Note: every value here is a machine-learned estimate of the named method's result; none was calculated or measured. Some random noise has been added.

The table lists the surrogate r²SCAN dopant segregation energy (best interface site relative to the semiconductor interior, negative if the interface is preferred) for boron substituting for Si placed at the Al2Hf2O7-on-Si(001) interface (remark: an idealized interface; a learned potential made the glass) as -0.3 eV.
Surrogate HSE06 predicts the binding energy (positive if they attract) (between neutral defects) for the Ag-Mn pair (Ag_Si–Mn_Si) in Si to be 0.76 eV.
This section concerns Pt(111)/PdCoO2(01-12) (delafossite type) with manganese at 12.6 atoms per nm² between film and substrate (remark: not checked against measurements), whose relaxed separation work in surrogate r²SCAN is 2.9 J/m^2.
The surrogate HSE06 functional places the pair binding energy for neutral defects (positive if bound) for the (Hf_{Si} + Be_{Ge}) complex in zinc-blende SiGe (chemically ordered alloy) at about 1.3 eV.
The surrogate r²SCAN segregation energy (dopant energy at the best interface site minus that inside the semiconductor) for Lu3Si5 (AlB2 type with ordered vacancies) on Ge(001) with substitutional arsenic on the Ge site at the interface (remark: an idealized interface) is -1.5 eV.
Property: attachment energy (one extra neutral interstitial joining a neutral cluster, positive if bound); system: an extra tungsten atom between lattice sites attached to a complex of one vacancy and two Zn on adjoining lattice sites in diamond-cubic Ge (Fd-3m); surrogate HSE06 value: 1.98 eV.
With surrogate HSE06, the interstitial-to-cluster binding energy for the complex formed when the W_i defect joins the dopant-decorated vacancy Te3V in diamond-cubic germanium (Fd$\bar{3}$m, cubic) (remark: all defects neutral) is 1.57 eV.
Next is interstitial aluminum placed at the Cr3Ga-on-Si(001) interface (remark: an idealized interface), where surrogate r²SCAN puts the interface segregation energy (lowest-energy interface site minus semiconductor bulk site) at -2.9 eV.
The binding energy (positive if they attract) (between neutral defects) that surrogate HSE06 assigns to the ($\mathrm{N_{Te}}$–$\mathrm{P_{Te}}$) defect complex in cubic CdTe is 0.3 eV.
For a system consisting of As on Be's site next to interstitial Ti in wurtzite BeO (P63mc), the surrogate HSE06 pairing energy (neutral defects, positive = bound) is 1.6 eV.
Within the surrogate r²SCAN approximation, the segregation energy for the fluorine interstitial placed at the ZrGe2-on-Ge(001) interface (remark: an idealized interface) takes the value -2.1 eV.
As for Au on Si's site next to interstitial Pt in zinc-blende SiGe (F-43m, an ordered alloy), the pairing energy (positive = bound) for neutral defects with surrogate HSE06 comes out at 1.32 eV.
Result for Bi(0001) deposited over 9.6 atoms/nm² of boron on Al-terminated V2AlC(0001) (211 MAX type) (remark: not checked against measurements), surrogate r²SCAN level, film-substrate work of separation (including relaxation, with the impurity remaining on the surface where it is more stable): about 0.0 J/m^2.
Our surrogate r²SCAN estimate of the segregation energy (energy change on moving the dopant from inside the semiconductor to its most stable interface site) for the HfZn2 (relaxed from COD 7221109)/Si(001) interface with interstitial lithium (remark: an idealized interface) is about -0.7 eV.
The surrogate HSE06 result for the binding energy (positive if they attract) (between neutral defects) of the Co-Li pair (Co_Ge–Li_i) in Ge is 1.34 eV.
